Estimates for ideal, clean interfaces

{"compound": "hexagonal HfB2(0001)/tetragonal Sr3Ti2O7(001) stack", "method": "surrogate r2SCAN+rVV10", "remark": "this method failed a lab check: work of separation", "ideal work of separation (W_sep) [J/m²]": 1.51}
{"compound": "trigonal La2O2S(0001)/cubic CaS(100) stack", "method": "surrogate r2SCAN+rVV10", "ideal work of separation (W_sep) [J/m²]": 0.56}
{"compound": "orthorhombic Mo2C(010)/cubic Cu3Au(111) stack", "method": "surrogate r2SCAN+rVV10", "ideal work of separation (W_sep) [J/m²]": 3.56}
{"compound": "P213 CoSi(110) on I-42d CuGaTe2(110)", "method": "surrogate r2SCAN+rVV10", "remark": "this method failed a lab check: work of separation", "ideal work of separation (W_sep) [J/m²]": 1.16}
{"compound": "P63/mmc TaS2(0001) on R-3c TeO3(11-20)", "method": "surrogate r2SCAN+rVV10", "remark": "this method failed a lab check: work of separation", "ideal work of separation (W_sep) [J/m²]": 1.02}
{"compound": "hexagonal MnAs(10-10)/monoclinic BiO2(001) stack", "method": "surrogate r2SCAN+rVV10", "remark": "this method failed a lab check: work of separation", "ideal work of separation (W_sep) [J/m²]": 1.53}
{"compound": "cubic Ir3Ge7(110)/cubic Rb2Te(110) stack", "method": "surrogate r2SCAN+rVV10", "remark": "this method failed a lab check: work of separation", "ideal work of separation (W_sep) [J/m²]": 0.78}
{"compound": "cubic Al(110)/orthorhombic Pd2B(010) stack", "method": "surrogate r2SCAN+rVV10", "ideal work of separation (W_sep) [J/m²]": 2.8}
{"compound": "tetragonal CoSn2(110)/cubic LuS(100) stack", "method": "surrogate r2SCAN+rVV10", "ideal work of separation (W_sep) [J/m²]": 1.52}
{"compound": "tetragonal In(101)/tetragonal Ti5Se4(110) stack", "method": "surrogate r2SCAN+rVV10", "ideal work of separation (W_sep) [J/m²]": 0.91}
{"compound": "P4/mbm Nb3B2(110) on I4/mcm Ta2Ni(110)", "method": "surrogate r2SCAN+rVV10", "ideal work of separation (W_sep) [J/m²]": 5.44}
{"compound": "Fm-3m LaTe(100) on P3121 IrGe4(10-11)", "method": "surrogate r2SCAN+rVV10", "ideal work of separation (W_sep) [J/m²]": 1.63}
{"compound": "hexagonal Cr2AlC(0001)/hexagonal AuSn(0001) stack", "method": "surrogate r2SCAN+rVV10", "ideal work of separation (W_sep) [J/m²]": 3.28}
{"compound": "cubic V3Si(100)/monoclinic Ni5Ge3(100) stack", "method": "surrogate r2SCAN+rVV10", "ideal work of separation (W_sep) [J/m²]": 5.4}
{"compound": "Ag(001) on a Sc-terminated ScB2(0001) substrate", "method": "surrogate r2SCAN+rVV10", "remark": "this method has passed no lab check, and failed one on pairs that react", "separation work [J/m²]": 2.84}
{"compound": "cubic CaO(100)/rhombohedral B6O(01-12) stack", "method": "surrogate r2SCAN+rVV10", "ideal work of separation (W_sep) [J/m²]": 1.08}
{"compound": "orthorhombic ZrSi2(010)/cubic AgBr(100) stack", "method": "surrogate r2SCAN+rVV10", "remark": "this method failed a lab check: work of separation", "ideal work of separation (W_sep) [J/m²]": 1.61}
{"compound": "cubic InAs(110)/rhombohedral KErTe2(10-14) stack", "method": "surrogate r2SCAN+rVV10", "ideal work of separation (W_sep) [J/m²]": 0.49}
{"compound": "Fm-3m Cu(100) on P42/nmc ZrO2(100)", "method": "surrogate r2SCAN+rVV10", "remark": "this method failed a lab check: work of separation", "ideal work of separation (W_sep) [J/m²]": 1.13}
{"compound": "orthorhombic BaPd(111)/hexagonal ScB2(11-20) stack", "method": "surrogate r2SCAN+rVV10", "ideal work of separation (W_sep) [J/m²]": 2.07}
{"compound": "Fm-3m Pt(111) on P-3m1 Sm2O2Se(01-11)", "method": "surrogate r2SCAN+rVV10", "remark": "this method failed a lab check: work of separation", "ideal work of separation (W_sep) [J/m²]": 1.52}
{"compound": "hexagonal AlB2(0001)/cubic CoSi(111) stack", "method": "surrogate r2SCAN+rVV10", "ideal work of separation (W_sep) [J/m²]": 4.18}
{"compound": "orthorhombic CrB(010)/hexagonal Tl(10-11) stack", "method": "surrogate r2SCAN+rVV10", "ideal work of separation (W_sep) [J/m²]": 2.13}
{"compound": "cubic TaN(100)/cubic NaCl(100) stack", "method": "surrogate r2SCAN+rVV10", "remark": "this method failed a lab check: work of separation", "ideal work of separation (W_sep) [J/m²]": 0.35}